Estimates, from a fitted model

ML-estimated band gap [eV]
HoAlZnSe3O, 2.78
IrPbO4, 0.46
Mg(CdAs)2, 0.64
KTcS4, 1.71
BaSc2S4, 2.37
CsBi3Se2O11, 3.24
EuRh0.08Ir3.92Sn2Ge4, 0.33
KSrSiO3F, 6.75
TbIn3S5.88Te0.12, 1.20
Ca2.39Ba0.61B2N4, 3.61
Ba3LaYSe6, 2.20
ScBSeO2, 2.79
FeSnS2, 0.78
CsO7TaTe2, 3.93
BiHgO3, 1.74
Rb3Sb0.61Bi1.39Cl9, 2.75